{"formula": "Ti2CoTe4", "sg": "C2/m, #12", "xc": "ML-r2SCAN", "shear modulus [GPa]": 37.7}
{"formula": "tin selenide (SnSe)", "sg": "Fm-3m, #225", "xc": "ML-r2SCAN+rVV10", "shear modulus [GPa]": 33.5}
{"formula": "Ca4GeO5", "sg": "P-31m", "xc": "ML-r2SCAN+rVV10", "shear modulus [GPa]": 67}
{"formula": "Ba2TeS", "sg": "R3m", "xc": "ML-r2SCAN+rVV10", "shear modulus [GPa]": 17.5}
{"formula": "Hf2Ge3Si", "sg": "Pmma", "xc": "ML-r2SCAN", "shear modulus [GPa]": 83}
{"formula": "Mg3HfO5", "sg": "P63/mmc", "xc": "ML-r2SCAN", "shear modulus [GPa]": 57}
{"formula": "NiNaRbAs2", "sg": "Cmcm, #63", "xc": "ML-r2SCAN", "shear modulus [GPa]": 16.4}
{"formula": "Mn2VNb", "sg": "Pmma, #51", "xc": "ML-r2SCAN", "shear modulus [GPa]": 72}
{"formula": "Sr3S4Mo4", "sg": "C2/m, #12", "xc": "ML-r2SCAN", "shear modulus [GPa]": 37.1}
{"formula": "SnAgLiGe2TeSe4", "sg": "Fmm2, #42", "xc": "ML-r2SCAN", "shear modulus [GPa]": 17.5}
{"formula": "NbGa", "sg": "Cmmm", "xc": "ML-r2SCAN", "shear modulus [GPa]": 75}
{"formula": "Pd4Ni8O3", "sg": "I422, #97", "xc": "ML-r2SCAN", "shear modulus [GPa]": 52}
{"formula": "In4Zr5N10", "sg": "C2/m", "xc": "ML-r2SCAN", "shear modulus [GPa]": 90}
{"formula": "Ru5Pt4Sn", "sg": "P4/mmm", "xc": "ML-r2SCAN", "shear modulus [GPa]": 126}
{"formula": "Ca3Ni2Sn3", "sg": "C2/m", "xc": "ML-r2SCAN", "shear modulus [GPa]": 28.2}
{"formula": "InNbB", "sg": "F-43m, #216", "xc": "ML-r2SCAN", "shear modulus [GPa]": 53}